K2TeMo2S10 has an ML-estimated bulk modulus of 17.2 GPa at room temperature.
BaFe₂As₁.₉P₀.₁ has an ML-estimated thermal conductivity of 2.57 W/m·K at room temperature.
Bi₀.₄₆Sb₁.₅₄Se₂.₈S₀.₂ has an ML-estimated bandgap of 1.03 eV at room temperature.
lithium nickel silicide (Li₁₆.₃₆Ni₀.₀₆Si₄) has an ML-estimated enthalpy of formation of -0.29 eV/atom at room temperature.
Ba₂CuW₀.₉₄Te₀.₀₆O₆ has an ML-estimated Young's modulus of 164 GPa at room temperature.
IO₂Rb has an ML-estimated melting temperature T_m of 819 K at room temperature.
Ba₂Bi₂O₂S₃ has an ML-estimated atomic volume Ω of 24.7 Å³ at room temperature.
ClCuH₆I₂ has an ML-estimated Young's modulus of 15.3 GPa at room temperature.